Br4 Cl28 Cs15 Mn7 [R3m, #160] by ML-r²SCAN+U shifted to the HSE06 gap => limiting efficiency of a 0.5-micrometre-thick solar cell based on the direct absorption spectrum 14 %
K6BaSr2Pa3Se12 [C2/m] by ML-r²SCAN+rVV10 shifted to the HSE06 gap => limiting efficiency of a 0.5-micrometre-thick solar cell based on the direct absorption spectrum 10 %
ordered Hg0.2Zn0.8Te [Cmc2_1, #36] by ML-r²SCAN+rVV10 shifted to the HSE06 gap => limiting efficiency of a 0.5-micrometre-thick solar cell based on the direct absorption spectrum 25 %
K5CaNbP4 [Cc] by ML-r²SCAN+rVV10 shifted to the HSE06 gap => limiting efficiency of a 0.5-micrometre-thick solar cell based on the direct absorption spectrum 18 %
Ca1 Cd1 F8 Pb2 [Pmmm, #47] by ML-r²SCAN shifted to the HSE06 gap => limiting efficiency of a 0.5-micrometre-thick solar cell based on the direct absorption spectrum 0 %
Cr4 K2 O13 [P2_1/c, #14] by ML-r²SCAN shifted to the HSE06 gap => limiting efficiency of a 0.5-micrometre-thick solar cell based on the direct absorption spectrum 1 %
C6H16N2O6As2Sn [C2/c, #15] by ML-r²SCAN+rVV10 shifted to the HSE06 gap => limiting efficiency of a 0.5-micrometre-thick solar cell based on the direct absorption spectrum 0 %
Ba5Ca3Mn3Ti5O24 [P1] by ML-r²SCAN+U shifted to the HSE06 gap => limiting efficiency of a 0.5-micrometre-thick solar cell based on the direct absorption spectrum 10 %
Cu1 Gd1 Se3 Sr1 [Pnma, #62] by ML-r²SCAN+rVV10 shifted to the HSE06 gap => limiting efficiency of a 0.5-micrometre-thick solar cell based on the direct absorption spectrum 14 %
Ca3GaRhO6 [R-3c] by ML-r²SCAN shifted to the HSE06 gap => limiting efficiency of a 0.5-micrometre-thick solar cell based on the direct absorption spectrum 0 %
CdSe [F-43m] by ML-r²SCAN+rVV10 shifted to the HSE06 gap => limiting efficiency of a 0.5-micrometre-thick solar cell based on the direct absorption spectrum 29 %
Hg1 La1 S1 Te1 [R-3m, #166] by ML-r²SCAN+rVV10 shifted to the HSE06 gap => limiting efficiency of a 0.5-micrometre-thick solar cell based on the direct absorption spectrum 22 %
Ni1 O11 P4 [P-1, #2] by ML-r²SCAN+U shifted to the HSE06 gap => limiting efficiency of a 0.5-micrometre-thick solar cell based on the direct absorption spectrum 0 %
Ac1 Ir1 O6 Sc1 [P312, #149] by ML-r²SCAN shifted to the HSE06 gap => limiting efficiency of a 0.5-micrometre-thick solar cell based on the direct absorption spectrum 19 %
As1 Na12 O16 P3 [C2, #5] by ML-r²SCAN shifted to the HSE06 gap => limiting efficiency of a 0.5-micrometre-thick solar cell based on the direct absorption spectrum 0 %
Ge11P6H36C3N6 [P-1, #2] by ML-r²SCAN+rVV10 shifted to the HSE06 gap => limiting efficiency of a 0.5-micrometre-thick solar cell based on the direct absorption spectrum 3 %
Au1 C12 F29 Mn3 [P1, #1] by ML-r²SCAN shifted to the HSE06 gap => limiting efficiency of a 0.5-micrometre-thick solar cell based on the direct absorption spectrum 1 %
Sr4OBr6 [P63mc] by ML-r²SCAN+rVV10 shifted to the HSE06 gap => limiting efficiency of a 0.5-micrometre-thick solar cell based on the direct absorption spectrum 0 %
Na2 S6 Ti1 Y2 [C2/m, #12] by ML-r²SCAN shifted to the HSE06 gap => limiting efficiency of a 0.5-micrometre-thick solar cell based on the direct absorption spectrum 11 %
NaMg2F5 [Cmcm] by ML-r²SCAN shifted to the HSE06 gap => limiting efficiency of a 0.5-micrometre-thick solar cell based on the direct absorption spectrum 0 %
C22H26O6Re [Amm2, #38] by ML-r²SCAN+rVV10 shifted to the HSE06 gap => limiting efficiency of a 0.5-micrometre-thick solar cell based on the direct absorption spectrum 2 %
Cs1 Na2 P1 S4 [P-42_1c, #114] by ML-r²SCAN+rVV10 shifted to the HSE06 gap => limiting efficiency of a 0.5-micrometre-thick solar cell based on the direct absorption spectrum 0 %
K1 La1 Nb2 O7 [Amm2, #38] by ML-r²SCAN+rVV10 shifted to the HSE06 gap => limiting efficiency of a 0.5-micrometre-thick solar cell based on the direct absorption spectrum 0 %
Cl6 Cr1 Na1 Sn1 [P312, #149] by ML-r²SCAN+U+rVV10 shifted to the HSE06 gap => limiting efficiency of a 0.5-micrometre-thick solar cell based on the direct absorption spectrum 7 %